We used a machine-learned model to estimate what the named method would give for every value below; these are not calculations or measurements. Some random noise has been added.

The ML-HSE functional places the Eb (positive if bound) for neutral defects for the (W_i–Au_Ge) defect complex in Ge at 1.5 eV.
Method: ML-r²SCAN; property: work of separation (relaxed separated slabs minus the joined interface, per unit area, with the impurity on its preferred side); structure: Cu(111) on TiSi-terminated Ti₅Si₃(0001) with 12.5 carbon atoms per square nanometre trapped beneath the film (remark: not checked against measurements); value: 2.1 J m⁻².
Property: segregation energy per dopant atom; system: beryllium on a host lattice site at the junction of LaPd₃ and Si(001) (remark: an idealized interface); ML-r²SCAN value: -2.1 eV.
For a system consisting of a Si$_\text{C}$-Mo$_\text{i}$ pair in cubic diamond (carbon), the ML-HSE complex binding energy for neutral defects (energy released on pairing) is -0.11 eV.
Based on ML-r²SCAN, the relaxed adhesion energy (work per area to split the interface, minimized over which surface keeps the impurity) for Ru(0001) bonded to Si-terminated La₂SiO₅(010) with 12.9 atoms/nm² of zirconium in between (remark: not checked against measurements) is estimated at 1.7 J m⁻².
The entry for Sn(100) bonded to ZrN(110) with an amount of sulfur equivalent to 0.60 ML in between (remark: not checked against measurements) records the ML-r²SCAN relaxed interfacial work of separation as 0.02 J m⁻².
If you need the incremental binding energy (separate cluster and interstitial minus the combined complex, all neutral) for interstitial sulfur bound to a vacancy decorated with three C on adjacent substitutional sites in diamond cubic silicon (Fd-3m), ML-HSE gives 4.15 eV.
Entry for an extra zirconium atom between lattice sites bound to a vacancy whose nearest neighbours include four Ga in diamond-cubic germanium (Fd-3m, no. 227) (remark: all defects neutral): ML-HSE stepwise interstitial binding energy = 2.3 eV.
In ML-r²SCAN, the relaxed work of adhesion associated with α-cristobalite-type SiO₂(001) coated with Tl(0001), with carbon at a coverage of 0.42 ML at the boundary (remark: not checked against measurements) is about 0.3 J m⁻².
In the ML-HSE description of Zn on B's site next to interstitial Mo in cubic BAs, the association energy (neutral defects, isolated defects minus complex) is 2.5 eV.
The ML-r²SCAN functional places the segregation energy per dopant atom for one tantalum atom in an interstitial position at an interface site in the Al₂O₃/Si₃Ge(001) stack (remark: an idealized interface; a learned potential made the glass) at -1.6 eV.
